ML-r2SCAN+rVV10 gives La2S3 glass (remark: a learned potential made the glass) a formation energy of -2.24 eV/atom.